Rough figures, taken from calculations and perturbed at random.

Turning to Sc on Zr's site next to Ta on Zr's site in monoclinic ZrO2 (P21/c), the approximate PBE0 binding energy of the complex ((Sc_{Zr}–Ta_{Zr})⁰ from Sc_{Zr}⁻ + Ta_{Zr}⁺, > 0 is attractive) amounts to about 0.25 eV.
In approximate r2SCAN, the binding energy of the complex ((F_{O}–Si_{Sc})²⁻ from F_{O}⁻ + Si_{Sc}⁻, > 0 is attractive) associated with a Si–F defect pair (Si_{Sc}–F_{O}) in cubic Sc2O3 is 0.70 eV.
Evaluating the binding energy of the complex ((Mg_{Hf}–H_{i})²⁺ from Mg_{Hf}⁺ + H_{i}⁺, > 0 is attractive) for Mg on Hf's site next to interstitial H in HfO2 (Pca21) (remark: the host may rearrange around Mg_Hf–H_i(+2); a lower state of Mg_Hf–H_i(+2) may be missing; the host may rearrange around Mg_Hf(+1)) with approximate r2SCAN gives 0.98 eV.
Next is Al on Zn's site next to a vacancy of O in InGaZnO4 (P2/m, an ordered alloy), where approximate HSE06 puts the binding energy of the complex ((Al_{Zn}–V_{O})⁺ from Al_{Zn}⁺ + V_{O}⁰, > 0 is attractive) at about 0.1 eV.
With approximate HSE06, the binding energy of the complex ((Hf_{Al}–Ti_{Al})²⁺ from Hf_{Al}⁺ + Ti_{Al}⁺, > 0 is attractive) for a Ti–Hf defect pair (Ti_{Al}–Hf_{Al}) in AlN is about -0.63 eV.
Q: What is the approximate r2SCAN binding energy of the complex ((Al_{Si}–P_{Si})⁰ from Al_{Si}⁻ + P_{Si}⁺, > 0 is attractive) for a P–Al defect pair (P_{Si}–Al_{Si}) in 3C-SiC? A: about 0.42 eV.
